| compound | theory | remark | ideal work of separation with unrelaxed surfaces [J/m²] |
|---|---|---|---|
| crystalline TcC on amorphous Al2O3 with 2 O/nm² between them | ML-r²SCAN | a learned potential made the glass | 2.05 |
| crystalline Mo3Ru–amorphous ZrO2 interface, with 7 interfacial O atoms per nm² | ML-r²SCAN | a learned potential made the glass | 2.68 |
| MgTa on amorphous SiO2 | ML-r²SCAN | a learned potential made the glass | 1.28 |
| crystalline ZrN–amorphous ZrO2 interface | ML-r²SCAN | a learned potential made the glass | 2.61 |
| Ru3Pt–amorphous Al2O3 interface | ML-r²SCAN | a learned potential made the glass | 1.49 |
| largely disordered Sc3W on amorphous HfO2 | ML-r²SCAN | a learned potential made the glass | 4.45 |
| crystalline MoTiN2 on amorphous SiO2 | ML-r²SCAN | a learned potential made the glass | 0.83 |
| IrSc–amorphous HfSiO4 interface, with 7 interfacial O atoms per nm² | ML-r²SCAN | a learned potential made the glass | 2.58 |
| TaAl on amorphous Al2O3 | ML-r²SCAN | a learned potential made the glass | 1.78 |
| crystalline Ta3VN4–amorphous Al2O3 interface, with 2 interfacial O atoms per nm² | ML-r²SCAN | a learned potential made the glass | 2.32 |
| largely disordered Si3Sr–amorphous ZrO2 interface, with 4.5 interfacial O atoms per nm² | ML-r²SCAN | a learned potential made the glass | 3.00 |
| Sn3Ti–amorphous Al2O3 interface, with 4.5 interfacial O atoms per nm² | ML-r²SCAN | a learned potential made the glass | 2.11 |
| W3V–amorphous HfO2 interface | ML-r²SCAN | a learned potential made the glass | 3.11 |
| CaZr–amorphous Al2O3 interface, with 7 interfacial O atoms per nm² | ML-r²SCAN | a learned potential made the glass | 2.48 |
| ScW–amorphous HfSiO4 interface | ML-r²SCAN | a learned potential made the glass | 2.97 |
| crystalline Mo3WC4–amorphous Al2O3 interface | ML-r²SCAN | a learned potential made the glass | 0.88 |
| Ca3Y–amorphous Al2O3 interface, with 4.5 interfacial O atoms per nm² | ML-r²SCAN | a learned potential made the glass | 2.80 |
| NbSn–amorphous Al2O3 interface, with 2 interfacial O atoms per nm² | ML-r²SCAN | a learned potential made the glass | 1.25 |
| crystalline V3IrN4–amorphous ZrO2 interface, with 7 interfacial O atoms per nm² | ML-r²SCAN | a learned potential made the glass | 3.68 |
| Ni3Ti–amorphous ZrO2 interface | ML-r²SCAN | a learned potential made the glass | 2.80 |
| Zr3Y–amorphous SiO2 interface | ML-r²SCAN | a learned potential made the glass | 3.06 |
| Y–amorphous ZrO2 interface, with 7 interfacial O atoms per nm² | ML-r²SCAN | a learned potential made the glass | 4.47 |
| crystalline TaNbC2–amorphous HfO2 interface | ML-r²SCAN | a learned potential made the glass | 1.81 |
| VW on amorphous HfO2 | ML-r²SCAN | a learned potential made the glass | 3.28 |
| largely disordered W3Ba on amorphous HfO2 with 2 O/nm² between them | ML-r²SCAN | a learned potential made the glass | 2.76 |
| Ru3Ir–amorphous HfSiO4 interface | ML-r²SCAN | a learned potential made the glass | 1.10 |
| YTa–amorphous Al2O3 interface, with 4.5 interfacial O atoms per nm² | ML-r²SCAN | a learned potential made the glass | 3.14 |
| crystalline WZrN2–amorphous ZrO2 interface, with 7 interfacial O atoms per nm² | ML-r²SCAN | a learned potential made the glass | 4.32 |
| crystalline Os3Mo–amorphous HfO2 interface, with 7 interfacial O atoms per nm² | ML-r²SCAN | a learned potential made the glass | 2.10 |
| crystalline Ta3NbN4 on amorphous Al2O3 | ML-r²SCAN | a learned potential made the glass | 1.03 |
| Ta3Tl–amorphous ZrO2 interface | ML-r²SCAN | a learned potential made the glass | 1.52 |
| ZrCa–amorphous HfO2 interface | ML-r²SCAN | a learned potential made the glass | 3.00 |